Neural-network predictions for possibly hypothetical materials

Task: estimate the ML-r2SCAN result for ReTh2O6 (Aea2).
Answer: predicted E_g (with SOC) 1.25 eV

Task: estimate the ML-r2SCAN result for Tl2CaCuN6O12 (Fmmm).
Answer: F_vib(298 K) 38 meV atom⁻¹

Q: What does ML-r2SCAN give for LaHfTa3O11 (C2)?
A: The bulk-to-shear modulus ratio is 2.63.

Task: estimate the ML-r2SCAN result for Ga2In8Ir (Immm).
Answer: color coordinate L* 89.1

Task: estimate the ML-r2SCAN result for NiIrMg2Ba (P4/mmm).
Answer: interband part of Im ε(ω) at a photon energy of 1.25 eV 12.1

Q: What does ML-r2SCAN give for In2LaGe2 (P4/nmm)?
A: The interband part of Im ε(ω) at a photon energy of 1.25 eV is 36.5.

Q: What does ML-r2SCAN+rVV10 give for Cmcm TaB(111) on Pm-3m BaSnO3(100)?
A: The minimum atom–atom distance between film and substrate is 1.84 Å.

Task: estimate the ML-r2SCAN result for Zn6Zr2Y (P6/mmm).
Answer: Ranganathan–Ostoja-Starzewski anisotropy index 0.30

Q: What does ML-r2SCAN+rVV10 give for AgC8H16S4Br (I4)?
A: The density is 2.14 g/cm3.

Q: What does ML-r2SCAN give for Al16B4PbAu3 (P4/n)?
A: The root mean square (RMS) electron velocity on the Fermi surface is 6.87 ×10⁵ m/s.

Q: What does ML-r2SCAN+rVV10 give for Cu7Y4Sb14As2Se31 (P-1)?
A: The predicted change in band gap per unit volumetric strain is 0.94 eV.

Task: estimate the ML-r2SCAN result for Ta4IrLa (Pnc2) (remark: probably metallic, and in good metals electrons carry most of the heat).
Answer: κ_L,min 0.586 W/m·K

Task: estimate the ML-r2SCAN result for In3Eu7O2 (Cmmm).
Answer: spin polarization P at the Fermi energy 47 %

Q: What does ML-r2SCAN give for C10H3Cl6NO (P21)?
A: The largest thin-film piezoelectric coefficient e_31,f is 0.078 C/m².

Q: What does ML-r2SCAN+rVV10 and r2SCAN give for Cr3Sc2Rb3Te7S2 (P212121)?
A: The maximum piezoelectric strain constant in shear is 4.1 pC/N.

Q: What does ML-r2SCAN and HSE06 give for SrGdSiBO6 (P41212)?
A: The k²_max (thickness-shear mode) is 0.1 %.